# ML estimates (not first-principles results)

Crystal; Space group; Method; K0 [GPa]
NiPdPt5Ta; P4/mmm, No. 123; ML-DFT-r2SCAN; 249
O4RuS; Cmcm, No. 63; ML-DFT-r2SCAN; 105
InLa3N; Pm-3m, No. 221; ML-DFT-r2SCAN; 69
Bi4Mg4MnNiY4; Pm, No. 6; ML-DFT-r2SCAN; 58
CoGaMnV; P-43m, No. 215; ML-DFT-r2SCAN; 133
CaLiO4Sb; P31c, No. 159; ML-DFT-PBEsol; 80
Br4CrPt; Pbam, No. 55; ML-r2SCAN+rVV10; 18.6
Br4IPb2Rb; I4/mcm, No. 140; ML-DFT-r2SCAN; 17.7